Estimates for ideal, clean interfaces

I4/mcm W5Si3 (110) grown on P63/mmc Na3P (0001) by ML-r2SCAN+rVV10 (remark: this method failed a lab check: work of separation) → work of separation 1.2 J m-2
Fm-3m Al (110) grown on R-3m CaCN2 (11-20) by ML-r2SCAN+rVV10 (remark: this method failed a lab check: work of separation) → work of separation 0.7 J m-2
F-43m GaP (100) grown on Pm-3m K3OI (100) by ML-r2SCAN+rVV10 → work of separation 2 J m-2
Im-3m V (110) grown on I4/mmm Pt2Si (100) by ML-r2SCAN+rVV10 → work of separation 4.7 J m-2